Estimates from a network trained on simulations for known or invented materials

[ML-r2SCAN] CrZr4Se8 (C2/m): elastic shear modulus = 34.0 GPa
[ML-r2SCAN] In4HgSb12(310) surface (No. 204): surface energy = 0.35 J m⁻²
[ML-r2SCAN] Ba2Ni3N2(111) surface (No. 64): vacuum work function = 2.49 eV
[ML-r2SCAN] Ca4Zn3F14 (No. 189): ΔHf = -3.47 eV per atom